Estimated by a model fitted to DFT

Crystal; Case; Method; Result
baddeleyite-type HfO2; substitutional F on the O sublattice next to La replacing a Hf atom; ML-estimated HSE06; charge-neutral pair binding energy 5.35 eV
monoclinic ZrO2; C on O's site next to W on Zr's site; ML-HSE06; binding energy (positive if they attract) (C_O(-2) + W_Zr(+2) → C_O–W_Zr(0)) 2.79 eV